formula	method	remark	contact angle [degrees]
Sr(111)/PbO(001)	ML-r2SCAN+rVV10	this method failed a lab check	90
Ce(111) on LiCl(110) (rock salt structure)	ML-r2SCAN+rVV10	this method failed a lab check	123
Ga(010)/rutile-structured GeO2(110)	ML-r2SCAN+rVV10	this method failed a lab check	91
Ni(001)/W2C(111)	ML-r2SCAN+rVV10	this method failed a lab check	63
W(110) on Mo-ended SrMoO3(001) (cubic perovskite structure)	ML-r2SCAN+rVV10	this method failed a lab check	98
TiN(001)/Nb2O5(110)	ML-r2SCAN+rVV10	this method failed a lab check	104
Na(110)/TaN-ended Ta2N(10−11)	ML-r2SCAN+rVV10	this method failed a lab check	0
CuPd(110)/Mg-ended KMgF3(001)	ML-r2SCAN+rVV10	this method failed a lab check	133
K(110)/MoB2(10−14)	ML-r2SCAN+rVV10	this method failed a lab check	0
Pb(001)/Zr-ended Zr2SnC(0001)	ML-r2SCAN+rVV10	this method failed a lab check	0
CuZn(110)/rutile-structured TiO2(101)	ML-r2SCAN+rVV10	this method failed a lab check	117
Pt(001)/Al-ended Ti2AlN(0001)	ML-r2SCAN+rVV10	this method failed a lab check	4
Na(110)/VN(110)	ML-r2SCAN+rVV10	this method failed a lab check	0
Sc(0001)/polar orthorhombic hafnia-structured ZrO2(100)	ML-r2SCAN+rVV10	this method failed a lab check	28
Ba(110)/TaN-ended ε-TaN-structured TaN(11−21)	ML-r2SCAN+rVV10	this method failed a lab check	0
CuAu(101) on Al2O3(100) (β-gallia structure)	ML-r2SCAN+rVV10	this method failed a lab check	126